Machine-learning estimates, not calculations

compound  theory  remark  work of separation W_sep [J/m²]
NaTaO₃(010) covered by CuZn(110)  ML-predicted r²SCAN+rVV10  this method failed a lab check: a work of adhesion's change between two substrates  0.62
α-Mg₃Sb₂(101̄1) with an orthorhombic Pd₃Te₂(110) overlayer  ML-predicted r²SCAN+rVV10  this method failed a lab check: work of separation  1.13